Surrogate-model predictions for materials that may not exist.

| Formula | Method | Remark | Static dielectric constant |
|---|---|---|---|
| amorphous Si46Zr21Ba21Zn12 oxynitride with 27% N | ML-r2SCAN | a learned potential made the glass | 12.4 |
| (K2O)0.86(Al2O3)0.14 glass | ML-r2SCAN | a learned potential made the glass | 9.8 |
| As21Sb43Se36 glass | ML-r2SCAN | a learned potential made the glass | 29.8 |
| (In2O3)0.316(ZnO)0.461(WO3)0.184(SnO2)0.039 glass | ML-r2SCAN | a learned potential made the glass | 16.5 |
| amorphous La42Si28Zr22Sc8 oxide | ML-r2SCAN | a learned potential made the glass | 17.9 |
| amorphous Bi57Zr43 oxide | ML-r2SCAN | a learned potential made the glass | 25.4 |
| SiO2-La2O3-TiO2 glass (molar ratio 76.8:13:10.2) | ML-r2SCAN | a learned potential made the glass | 8.8 |
| (Ta2O5)0.403(Bi2O3)0.202(ZrO2)0.319(Ga2O3)0.076 glass | ML-r2SCAN | a learned potential made the glass | 21.4 |